A fitted model's guesses for real and hypothetical materials.

We ran ML-DFT-r2SCAN on Ba3LaNb3O12 [P-1] (remark: without LO-TO splitting) and found that its highest zone-center phonon is 836 cm-1.